Values estimated by a neural network for real and hypothetical materials (not simulated directly):

I4/mmm NbPd3(112) on Fm-3m K2Pt(110), fit 2 was studied in ML-r2SCAN+rVV10 with HSE06 band edges (remark: this method failed a lab check), where its φ<sub>Bp</sub> equals 1.7 eV.